A fitted model's guesses for materials that may not exist (not calculations).

ML-r2SCAN+rVV10 gives amorphous (SiO2)0.684(Y2O3)0.316 (remark: a learned potential made the glass) a ΔEf of -3.42 eV atom⁻¹.
ML-r2SCAN+rVV10 gives amorphous Ge21As41Te38 (at.%) (remark: a learned potential made the glass) a ΔEf of 0.09 eV atom⁻¹.
ML-r2SCAN+rVV10 gives amorphous C52N25Nb23 at 3.194 g/cm³ (remark: a learned potential made the glass) a ΔEf of 0.09 eV atom⁻¹.
ML-r2SCAN+rVV10 predicts that amorphous Ga28Ge40Se32 (at.%) (remark: a learned potential made the glass) has a ΔEf of -0.21 eV atom⁻¹.
ML-DFT-r2SCAN gives Zr70Ta7Si11B12 glass (at.%) (remark: a learned potential made the glass) a ΔEf of -0.21 eV atom⁻¹.
ML-r2SCAN+rVV10 predicts that amorphous (Ta2O5)0.846(La2O3)0.077(SiO2)0.077 (remark: a learned potential made the glass) has a ΔEf of -3.09 eV atom⁻¹.
ML-DFT-r2SCAN predicts that Fe74Ni11B15 glass (at.%) (remark: a learned potential made the glass) has a ΔEf of 0.05 eV atom⁻¹.
ML-DFT-r2SCAN predicts that Mg88Ba3B9 glass (at.%) (remark: a learned potential made the glass) has a ΔEf of 0.09 eV atom⁻¹.
ML-r2SCAN+rVV10 gives amorphous Si83Ga17 oxide (remark: a learned potential made the glass) a ΔEf of -2.79 eV atom⁻¹.
ML-r2SCAN+rVV10 predicts that amorphous Ge12Te30Se58 (at.%) (remark: a learned potential made the glass) has a ΔEf of -0.02 eV atom⁻¹.
ML-r2SCAN+rVV10 predicts that amorphous Zn54Co46 oxynitride with 24% N (remark: a learned potential made the glass) has a ΔEf of -1.17 eV atom⁻¹.
ML-r2SCAN+rVV10 gives amorphous Ag49Ge28Sb23 (at.%) (remark: a learned potential made the glass) a ΔEf of 0.24 eV atom⁻¹.